Output of a DFT surrogate for known or invented materials (not calculations)

Task: estimate the ML-r2SCAN+U result for AsMnO6Zn (space group P-31c, no. 163).
Answer: compression modulus 159 GPa

Q: What does ML-r2SCAN give for an InTl/Al2O3 gate stack, with 7 interfacial O atoms per nm² (remark: a learned potential made the glass; this method failed a lab check)?
A: The Φ_m,eff is 5.02 eV.

Task: estimate the ML-r2SCAN+U result for FeNpO6Tl2 (space group C2/m, no. 12).
Answer: valence-band hole effective mass 1.61 m0

Q: What does ML-r2SCAN+rVV10 give for a dilute solid solution of scandium in Se (elemental selenium) (space group R-3m, no. 166)?
A: The impurity solution energy relative to its pure element is -3.52 eV.

Task: estimate the ML-r2SCAN result for Pt3Sc on amorphous ZrO2 with 4.5 O/nm² between them (remark: a learned potential made the glass).
Answer: unrelaxed interfacial separation energy per unit area 3.88 J/m²

Task: estimate the ML-r2SCAN with HSE06 band edges result for the point defect Sn_In in ordered In0.25Ga0.75N (space group Cm, no. 8) (remark: further charges may be stable).
Answer: (1+/0) charge transition level above the VBM 2.16 eV

Task: estimate the ML model of a learned potential result for amorphous Ti65Sb23Y12 oxide.
Answer: density (d) 4.52 g cm⁻³

Q: What does ML-r2SCAN+rVV10 give for amorphous Si0.45Ba0.34Mg0.11B0.1O1.5 (remark: a learned potential made the glass)?
A: The formation energy per atom is -3.10 eV/atom.

Task: estimate the ML-r2SCAN result for Mo3RuV4 (space group Pmmm, no. 47).
Answer: plasma energy ħω_p 6.18 eV

Q: What does ML-r2SCAN+rVV10 with HSE06 band edges give for the point defect C_Te in Al7BiTe12 (space group C2/m, no. 12) (remark: further charges may be stable)?
A: The (0/1−) charge transition level above the VBM is 0.32 eV.

Task: estimate the ML-r2SCAN+U result for In2O8V3 (space group P-1, no. 2) (remark: without LO-TO splitting).
Answer: highest-frequency Γ mode without LO–TO splitting 696 1/cm

Q: What does an ML model of a learned potential give for amorphous Si0.54Al0.33Mg0.13O1.705?
A: The density (d) is 2.46 g cm⁻³.

Task: estimate the ML-RPBE result for the (041) surface of ZnY (space group Cmcm).
Answer: ΔE_H (RPBE) -0.68 eV

Task: estimate the ML model of a learned potential result for amorphous Si54Ga36Ta10 oxide.
Answer: density (d) 3.26 g cm⁻³

Task: estimate the ML-r2SCAN result for a dilute solid solution of selenium in A15 molybdenum.
Answer: impurity solution energy relative to its pure element 0.96 eV

Q: What does ML-r2SCAN give for NiZnAs (space group Pnma)?
A: The E_form is -0.20 eV/atom.

Q: What does ML-r2SCAN give for ZnWN2 (space group P63/mmc) (at 300 K)?
A: The isotope-pure lattice thermal conductivity (LTC) is 18.6 W/m·K.

Q: What does ML-r2SCAN give for Mg2Pd3Co (space group Cmmm)?
A: The shear elastic modulus is 52 GPa.

Q: What does ML-r2SCAN give for BeO5Si2 (space group Pmmm, no. 47) (remark: without LO-TO splitting)?
A: The highest-frequency Γ mode without LO–TO splitting is 1254 1/cm.

Q: What does ML-r2SCAN+rVV10 give for Sr3Al2Bi4 (space group C2/c)?
A: The m_e* is 0.36 m0.

Task: estimate the ML-r2SCAN+rVV10 with HSE06 band edges result for monolayer SnO on RuAl(110) (remark: this method failed a lab check).
Answer: Schottky barrier to the conduction band 1.87 eV

Q: What does ML-r2SCAN give for the H8C9N3Cl6O2 (0001) surface (space group P3, no. 143)?
A: The ionization potential is 5.76 eV.

Q: What does ML-r2SCAN give for IrLa2P2Pd (space group P-6m2, no. 187)?
A: The compression modulus is 120 GPa.

Q: What does ML-r2SCAN0 give for O4Sr2Zr (space group P4_2/ncm, no. 138)?
A: The total (electronic + ionic) dielectric constant is 22.3.

Q: What does an ML model of the study of a defect (r2SCAN, against HSE06's band edges) give for the point defect Ni_Si in AlSiTe3 (space group P-31m, no. 162) (remark: further charges may be stable)?
A: The E_f(defect) at E_F = (E_V + E_C)/2 for the most favorable chemical potentials is 1.27 eV.

Task: estimate the ML-r2SCAN with hybrid band edges result for amorphous Ga0.7Zr0.3O1P0.43 on 4H-SiC (remark: a learned potential made the glass; this method failed a lab check).
Answer: electron barrier height -0.02 eV

Q: What does ML-r2SCAN+rVV10 give for Rb3OF (space group P3221)?
A: The m_e* is 0.44 m0.

Task: estimate the ML-r2SCAN with HSE06 band edges result for the point defect Zn_Ga in ZnGa2O4 (zinc gallium oxide) (space group C2/c, no. 15) (growth conditions most conducive to defect formation) (remark: further charges may be stable).
Answer: defect formation energy with E_F halfway between the VBM and CBM 1.10 eV

Task: estimate the ML-HSE06 result for Ag4Sb4Te4Se3S (space group R3m).
Answer: predicted band gap 0.47 eV

Task: estimate the ML-r2SCAN result for the (111) surface of SrSeO3 (strontium selenite) (space group Pnma, no. 62).
Answer: specific surface energy 0.45 J/m²

Q: What does ML-r2SCAN+rVV10 give for CsGeBr3 (caesium germanium bromide) (space group Pm-3m, no. 221)?
A: The valence-band hole effective mass is 0.120 m0.

Q: What does ML-r2SCAN+rVV10 give for RbC6O3NH2Cl2 (space group P-1, no. 2)?
A: The m_e* is 5.4 m0.